Machine-learning estimates, not calculations

[surrogate r2SCAN+rVV10] cubic CoSi2 (110)/TaN (10-11) [P-6m2] interface: work of separation = 4.17 J/m²
[surrogate r2SCAN+rVV10] Fm-3m NiSi2(110) on P4/mmm MnPt(101): work of separation = 3.21 J/m²
[surrogate r2SCAN+rVV10] Pm-3m PdCu3(111) on I-42d CuInTe2(001) (remark: this method failed a lab check: work of separation): work of separation = 1.74 J/m²
[surrogate r2SCAN+rVV10] CsCl-type PrMg (110)/monoclinic MoO2 (10-1) interface: work of separation = 3.01 J/m²